Estimates, from a fitted model

# ML-estimated formation enthalpy [eV per atom]; ML-estimated Young's modulus [GPa]; ML-estimated mean atomic volume [Å³/atom]; ML-estimated bulk modulus B [GPa]
YIr₄Ni | -0.36 252 16.18 229
KAlH₂CO₅ | -2.1 71 10.66 41.4
W0.95Mo0.05O2 | -2.1 280 11.01 267
Br₆Na₂Ta | -1.5 15.1 30.3 12.7
KGdCl₄ | -2.5 26.9 27.4 25.2
Co₀.₀₄Ti₂.₉₆O₅ | -3.2 196 10.69 191
S₅Si₃ | -0.78 29.6 23.8 17.7
TbFO [P4/nmm] | -4.2 174 13.49 137
Rb₂LiLaCl₆ | -2.5 25.4 29.3 20.6
Zr₂Zn | -0.22 115 20.3 97
Cs₂KLaCl₆ | -2.5 20.6 37.0 16.5
Rb₂CdBr₄ | -1.7 16.6 36.6 13.7
CuPtO₂ | -0.67 136 11.51 185
Ni₂GeH₂O₅ | -1.4 139 9.20 101
HoAgF₄ | -3.3 73 13.86 88
Na₂Si₃ | -0.05 45.9 22.4 35.2